Estimated by a model fitted to DFT

ML-HSE06 predicts that a complex of a copper interstitial and an oxygen atom at an interstitial site in α-quartz SiO2 has an energy gain upon Cu_i(-1) + O_i(-2) → Cu_i–O_i(-3) of -0.59 eV. ML-predicted HSE06 gives Ca on Hf's site next to Fe on Hf's site in monoclinic HfO2 a charge-conserving binding energy for Ca_Hf(-2) + Fe_Hf(0) → Ca_Hf–Fe_Hf(-2) of 0.45 eV. ML-HSE06 predicts that a vacant zirconium site beside lanthanum substituting for hafnium in Hf0.5Zr0.5O2 in hafnia's polar orthorhombic form, with Hf and Zr in alternate (001) planes has a reaction energy gain for La_Hf(-1) + v_Zr(0) → La_Hf–v_Zr(-1) of 1 eV. ML-predicted HSE06 gives a complex of an interstitial Cr atom and a single Al atom replacing C at nearest-neighbour separation in C (space group Fd-3m) an equilibrium binding energy at the conduction band's bottom of 0.66 eV. ML-predicted HSE06 gives the B monovacancy next to one Ti atom in place of a host B atom in c-BN a reaction energy gain for Ti_B(+1) + v_B(-3) → Ti_B–v_B(-2) of 3.65 eV. estimated HSE06 predicts that substitutional tin on the silicon sublattice paired with an extra, interstitial iron atom in zircon, ZrSiO4 has a neutral complex dissociation energy of 0.48 eV. surrogate HSE06 gives Ag on Ga's site next to Mg on Ga's site in wurtzite GaN a neutral-state association energy of 0.62 eV. estimated HSE06 gives a complex of tungsten in place of one aluminum atom and a vacant aluminum site in alpha-Al2O3 (space group R-3c) a charge-conserving binding energy for W_Al(+3) + v_Al(-3) → W_Al–v_Al(0) of 4.08 eV. ML-predicted HSE06 predicts that the nearest-neighbour pair of the Pd-on-C substitution and the Zn_C substitutional defect in 4H-SiC (space group P63mc) has a binding energy associated with Pd_C(0) + Zn_C(-2) → Pd_C–Zn_C(-2) of 0.66 eV. surrogate HSE06 predicts that the Mg_Zn-P_S pair in zinc-blende ZnS (space group F-43m) has a binding energy (positive if they attract) (between neutral defects) of 0.17 eV. ML-predicted HSE06 gives a nearest-neighbor pair of a Fe interstitial and substitutional Si on the Ga sublattice in β-Ga2O3 (space group C2/m) a binding energy (attraction positive) for Si_Ga(+1) + Fe_i(+1) → Si_Ga–Fe_i(+2) of -0.51 eV. estimated HSE06 predicts that the 1NN complex of Hf at a site normally held by Al with substitutional P on the O site in rhombohedral LaAlO3 has a complex binding energy for total charge +8 of -1.01 eV.